{"compound": "YCaN", "space_group": "R3m", "system": "neutral N vacancy, N-rich", "method": "ML-r2SCAN", "formation energy E_f [eV]": 3.93}
{"compound": "AgRbSiTe3", "space_group": "C2/m, no. 12", "system": "V(Te)^×, Te-rich regime", "method": "ML-r2SCAN", "formation energy E_f [eV]": 1.11}
{"compound": "Mg2O8TeW", "space_group": "P2, no. 3", "system": "V(O)^×, O-rich regime", "method": "ML-r2SCAN", "formation energy E_f [eV]": 2.21}
{"compound": "SbSe2", "space_group": "C2/c, no. 15", "system": "V(Se)^×, Se-rich regime", "method": "ML-r2SCAN+rVV10", "formation energy E_f [eV]": 0.77}